Estimates, from a fitted model

Among its properties, CuNi0.97Pt0.03 has an ML-estimated resistivity of 1.7 μΩ cm.
Among its properties, Zn₃Ho₃P₅O₂₀ has an ML-estimated bulk modulus of 107 GPa.
Among its properties, PdZrY has an ML-estimated heat conductivity of 8.2 W m⁻¹ K⁻¹.
Among its properties, TiTbSbO₆ has an ML-estimated C_12 of 149 GPa.
Among its properties, Bi₅KNd₃ has an ML-estimated longitudinal sound velocity of 3.0 km/s.
Among its properties, AlP₃N₂.₉₄Hg₀.₀₆Cl₉ has an ML-estimated band gap of 4.11 eV.
Among its properties, Sc6SO12 has an ML-estimated static dielectric constant of 15.8.
Among its properties, PtBaRb₂I₂Br₆ has an ML-estimated band gap of 1.53 eV.
Among its properties, Ni₀.₉₆Nb₀.₀₄O has an ML-estimated band gap of 3.82 eV.
Among its properties, Yb₂Zr₃O₉ has an ML-estimated band gap of 4.29 eV.
Among its properties, Yb₀.₃Lu₀.₇Si₃.₁₃Ni₀.₆₈ has an ML-estimated Debye temperature of 440 kelvins.
Among its properties, Cr₄LaLiO₈ (F4̄3m) has an ML-estimated bulk modulus of 155 GPa.
Among its properties, TaEuBa₂O₆ has an ML-estimated band gap of 3.55 eV.
Among its properties, IrCs₂Br₆ has an ML-estimated band gap of 0.81 eV.
Among its properties, NaLiGeB₃HO₈ has an ML-estimated refractive index of 1.5.
Among its properties, F₂ has an ML-estimated band gap of 6.22 eV.